Estimated by a model fitted to DFT

ML-estimated HSE gives the Fe–S complex (FeIn–SO) in bixbyite indium oxide a binding energy (positive if they attract) (Fe_In(0) + S_O(+2) → Fe_In–S_O(+2)) of 0.63 eV.

estimated HSE predicts that N on O's site next to Sc on Hf's site in monoclinic HfO2 (P21/c) has a binding energy (positive if they attract) (N_O(+4) + Sc_Hf(-1) → N_O–Sc_Hf(+3)) of 1.47 eV.